A fitted model's guesses (not first-principles results):

| crystal | method | density [g cm⁻³] |
|---|---|---|
| glassy Ge₀.₈₄Ta₀.₁₆O₁.₄₃₆N₀.₄₂₉ | an ML model of a learned potential | 4.39 |